# Learned estimates of DFT results for real and hypothetical materials

* Ta2RhSi2 (space group C2/m): ML-r²SCAN density of states at the Fermi energy including spin-orbit interaction 0.298 per eV per atom
* LaPdAuSn2 (space group P4/nmm, tetragonal): ML-r²SCAN SOC-corrected cohesive energy 4.35 eV per atom
* YPdSb2 (space group P4/nmm, tetragonal): ML-r2SCAN+rVV10 optical reflectivity R at 633 nm 55.7 %
* PrPdSb (space group P63mc, hexagonal): ML-r2SCAN+rVV10 ε_2^inter(0.75 eV) 2.90
* NaBeN (space group P63/mmc, hexagonal), N_i defect, in the growth that favours it most: ML-r2SCAN with HSE06 band edges (remark: further charges may be stable) E_f(q = -1, E_F = E_VBM) 5.54 eV
* LaY2Ge7Pd2 (space group P21, monoclinic): ML-r²SCAN optical reflectivity R at 650 nm 58.1 %
* K4GeSe4 (space group Fmmm, orthorhombic): ML-r2SCAN+SOC r²SCAN energy gap with spin-orbit interaction 2.28 eV
* Ca2InGa2GeSi2O12F (space group P21/m, monoclinic): ML-r2SCAN shifted to the HSE06 gap+SOC absorption threshold for vertical transitions at α = 10 μm⁻¹ 6.21 eV